Rough figures, taken from calculations and perturbed at random

The La_Hf-Nb_Hf complex in monoclinic HfO2 (space group P21/c) was studied in approximate HSE06, where its pair binding energy at total charge -2 equals 0.16 eV.